GaLi5Te4 (space group Pmmn, orthorhombic) by ML-HSE06 hybrid DFT => predicted direct band gap with SOC 2.1 eV